Estimates, from a fitted model

# ML-estimated atomic volume [Å³]; ML-estimated bulk modulus [GPa]
TlSb<sub>3</sub>C is 25.7 37
Yb<sub>2</sub>ScCdFe<sub>2</sub>F<sub>17</sub> is 14.14 58
Sr3LiC is 35.5 20
RbIn<sub>9</sub>Ni<sub>2</sub> is 24.2 49
Mn<sub>5</sub>Sb<sub>3</sub> is 19.33 44
CsVP3HO10 is 14.05 38
SnMoF<sub>6</sub> is 15.79 12
IrAl<sub>3</sub> is 15.18 150
Ba<sub>6</sub>Nb<sub>3</sub>Ni<sub>2</sub>Te<sub>2</sub>O<sub>19</sub> is 14.18 120
Sr2Zn3As10O30 is 12.93 78
Mo6BaBr14 is 29.5 16
As<sub>4</sub>O<sub>3</sub> is 18.78 19
La<sub>0.05</sub>Te<sub>0.95</sub>MnO<sub>3</sub> is 14.66 61
CeNd<sub>5</sub>ClO<sub>11</sub> is 15.36 130
TlAs<sub>4</sub>F<sub>13</sub> is 16.37 15
Ca<sub>3</sub>AlSe<sub>0.1</sub>S<sub>3.9</sub>Br is 23.8 44
Na<sub>0.69</sub>Li<sub>0.31</sub>PO<sub>3</sub> is 12.40 44
BaLaV<sub>2</sub>O<sub>6</sub> is 12.33 150
Cs2PH5S6 is 22.8 10
MnSn2H12O6F6 is 10.71 26
Ga<sub>2</sub>V<sub>3</sub>Ag<sub>12</sub>N<sub>3</sub>O<sub>12</sub> is 14.22 80
Rb<sub>2</sub>P<sub>2</sub>PdO<sub>7</sub> is 16.37 33
W<sub>3</sub>Sb<sub>8</sub>O<sub>8</sub> is 19.65 41
Hg<sub>3</sub>C<sub>2</sub>N<sub>4</sub>Br<sub>2</sub> [No. 29] is 20.0 25
Sr<sub>7</sub>BBr<sub>3</sub>O<sub>7</sub> is 20.1 58
Sm<sub>2</sub>Ga<sub>9</sub>Os<sub>5</sub> is 16.50 160
CeMnSi<sub>3</sub> is 16.99 100
Te2Mo3Br10O7 is 24.9 16
SSb2O6 is 14.81 27
TbCeO<sub>4</sub> is 12.82 200
CsZr<sub>1.08</sub>W<sub>0.92</sub>O<sub>6</sub> is 16.11 90
SrCoHAsO<sub>5</sub> is 12.08 78